Co(110) (Fm-3m)/KLaTe2(0001) (R-3m) contact by ML-r2SCAN+rVV10 with HSE06 band edges (remark: this method failed a lab check) → electron barrier 1.48 eV
PrCd(111) (Pm-3m)/La2Si2O7(001) (P2_1/c) contact by ML-r2SCAN+rVV10 with HSE06 band edges (remark: this method failed a lab check; 4f levels left out) → electron barrier 1.94 eV
Fm-3m Co2FeGa(110) on F-43m BeS(110) by ML-r2SCAN+rVV10 with HSE06 band edges (remark: this method failed a lab check) → electron barrier 1.47 eV
NiS(10-11) (R3m)/ZnO(11-20) (P6_3mc) contact by ML-r2SCAN+rVV10 with HSE06 band edges (remark: this method failed a lab check) → electron barrier 0.52 eV
Fm-3m Ag(111) on P2/c Lu2WO6(001) by ML-r2SCAN+rVV10 with HSE06 band edges (remark: this method failed a lab check) → electron barrier 0.94 eV
Mo2N(001) (I4_1/amd)/SrGd2O4(001) (Pnma) contact by ML-r2SCAN+rVV10 with HSE06 band edges (remark: this method failed a lab check; 4f levels left out) → electron barrier 1.43 eV
LiZn(100) (Fd-3m)/AlSb(110) (F-43m) contact by ML-r2SCAN+rVV10 with HSE06 band edges (remark: this method failed a lab check) → electron barrier 0.93 eV
YSi2(101) (I4_1/amd)/Bi2O2Te(101) (I4/mmm) contact by ML-r2SCAN+rVV10 with HSE06 band edges (remark: this method failed a lab check) → electron barrier -0.60 eV
Nb(110) (Im-3m)/La2O2S(01-11) (P-3m1) contact by ML-r2SCAN+rVV10 with HSE06 band edges (remark: this method failed a lab check) → electron barrier 0.75 eV
TiSi2(001) (Fddd)/SrO(100) (Fm-3m) contact by ML-r2SCAN+rVV10 with HSE06 band edges (remark: this method failed a lab check) → electron barrier 0.92 eV
PtSe2(0001) (P-3m1)/In2Se3(10-10) (P6_1) contact by ML-r2SCAN+rVV10 with HSE06 band edges (remark: this method failed a lab check) → electron barrier 0.82 eV
ZrB2(10-11) (P6/mmm)/KBr(100) (Fm-3m) contact, lattice match 2 by ML-r2SCAN+rVV10 with HSE06 band edges (remark: this method failed a lab check) → electron barrier 1.72 eV